Calculated results with some random noise added

[approximate HSE06] Hf0.5Zr0.5O2 in hafnia's polar orthorhombic form, with Hf and Zr in alternate (001) planes, Mg on Hf's site next to N on O's site (remark: the host may rearrange around Mg_Hf–N_O(0); the host may rearrange around Mg_Hf(0)): binding energy for all-neutral constituents = 2.9 eV
[approximate HSE06] monoclinic HfO2, single Ta atom replacing Hf immediately neighbouring Y substituting for Hf: binding energy associated with Ta_Hf(0) + Y_Hf(-1) → Ta_Hf–Y_Hf(-1) = -0.02 eV
[approximate HSE06] hexagonal GaN, Cd on Ga's site next to Zn on Ga's site: charge-neutral pair binding energy = -0.11 eV
[approximate HSE06] wurtzite AlN, nearest-neighbor pair of Zn at an Al site and a Ti atom occupying an Al site: binding energy with pair and constituents neutral = 2.57 eV
[approximate HSE06] 4H-SiC [P63mc], As on Si's site next to Ge on Si's site: binding energy (positive if they attract) (between neutral defects) = -0.07 eV